The numbers that follow are not calculations or measurements: all are machine-learned estimates of what the specified method would give. Some random noise has been added.

Our ML-estimated HSE06 estimate of the E_bind (neutral pair from neutral constituents, isolated defects minus complex) for Te on Ge's site next to interstitial O in diamond-cubic Ge (Fd-3m) is about 0.2 eV.
ML-estimated r2SCAN puts the segregation energy (dopant energy at the best interface site minus that inside the semiconductor) for the Zr2Si/Ge(111) interface with H at an interstitial site (remark: an idealized interface) at -2.1 eV.
In the case of a defect pair in MoSe2 monolayer with a single Al adatom next to a single Co adatom, the binding energy (cost of moving the two defects far apart, all species neutral) from ML-estimated HSE06 is 1.43 eV.
The ML-estimated HSE06 value of the pairing energy (energy released on pairing) for neutral pair from neutral constituents for Co on Si's site next to Nb on Si's site in zinc-blende SiGe (F-43m, an ordered alloy) is 1.14 eV.
Evaluating the complex binding energy for neutral pair from neutral constituents (positive = bound) for a defect pair of a substitutional zirconium dopant and a substitutional antimony dopant in diamond-cubic Ge with ML-estimated HSE06 gives 1.2 eV.
For the relaxed separation work (lower of the values for leaving the impurity on the film or on the substrate) for a layer of Pt(111) on a substrate of antifluorite-type Li2O(111) with 9.5 atoms of B per square nanometre sandwiched between them (remark: not checked against measurements), the ML-estimated r2SCAN value is about 1.72 J m⁻².
At the ML-estimated HSE06 level, the pairing energy (neutral pair from neutral constituents, > 0 is attractive) for a vacancy of O next to interstitial Zn in wurtzite BeO (P63mc) is about 3.5 eV.
With the ML-estimated r2SCAN functional, the impurity-modified work of separation for a film of In(101) on wurtzite-type ZnO(11-20) with S at 13.8 atoms per nm² at the interface (remark: not checked against measurements) works out to 0.1 J m⁻².
Going by ML-estimated r2SCAN, the interface segregation energy for a single Cu interstitial at the buried interface of a-HfO2-covered Si(001) (remark: an idealized interface; a learned potential made the glass) should be 0.11 eV.
If you need the interstitial trapping energy for one Zn atom in an interstitial position bound to the dopant-decorated vacancy Sn4V in Si (remark: all defects neutral), ML-estimated HSE06 gives about 1.81 eV.
Checked the ML-estimated HSE06 binding energy (energy released on pairing) for neutral defects for the Hf_i–S_N pair in zinc-blende boron nitride and got 0.01 eV.
The value we adopt for the ML-estimated r2SCAN bulk-to-interface transfer energy (dopant energy at the best interface site minus that in the semiconductor) of a single Hf interstitial sitting between the Ti5Sn3 (relaxed from COD 1541129) film and the Si(001) surface (remark: an idealized interface) is -3.31 eV.
In ML-estimated r2SCAN, the interface segregation energy (referenced to the dopant inside the semiconductor, negative if the best interface site attracts it) associated with the Pt (fcc)/Ge(111) heterointerface hosting interstitial Sc (remark: an idealized interface) is -3.58 eV.
In this work, the segregation energy for PtIn2 on Ge(001) with the vanadium interstitial at the interface (remark: an idealized interface) at the ML-estimated r2SCAN level is -2.94 eV.
With exchange and correlation described by ML-estimated r2SCAN, the segregation energy (best interface site versus semiconductor bulk, negative values favour pile-up) for an interstitial Pd atom at the interface of Zr3Cu4Si2 (relaxed from COD 1539121) on Si(110) (remark: an idealized interface) is about -1.82 eV.
Checked the ML-estimated r2SCAN relaxed work of separation (impurity left on the energetically preferred surface) for Ga(010) on FeSi-type CoSi(001) with 11.5 F atoms per square nanometre trapped beneath the film (remark: not checked against measurements) and got 0.9 J m⁻².
